Estimates from a network trained on simulations for possibly hypothetical materials (not calculations)

compound, space group, method, bulk modulus of elasticity [GPa]
MnPt2Ag, P4/mmm, ML-r2SCAN meta-GGA, 172